Machine-learning estimates, not calculations

Within estimated HSE06, Nb on In's site next to Zr on Ga's site in InGaZnO4 [P2/m] (an ordered alloy) is found to have a pair binding energy (Fermi energy at mid-gap, energy cost of separating the pair) of -0.34 eV. Within estimated HSE06, a silicon-on-carbon antisite defect paired with the chlorine interstitial in 4H-carborundum is found to have a pair binding energy (neutral pair from neutral constituents, energy cost of separating the pair) of 0.62 eV.